Q: What does ML-r2SCAN give for Hf₀.₄Al₀.₃₆Zr₀.₂₄O₁.₈₂ glass (remark: a learned potential made the glass)?
A: The low-frequency dielectric constant is 16.7.

Q: What does ML-r2SCAN give for Rb₂CaC₂O₆ (space group P2/m, #10)?
A: The low-frequency dielectric constant is 6.7.

Q: What does ML-r²SCAN+rVV10 give for Sn(100) on LiF(001) (rock salt structure) (remark: this method failed a lab check)?
A: The work of separation is 0.26 J/m^2.

Q: What does ML-r2SCAN give for the (110) surface plane of Pb₃Y₅O (space group P4̄, #81)?
A: The γ_surf is 0.96 J/m^2.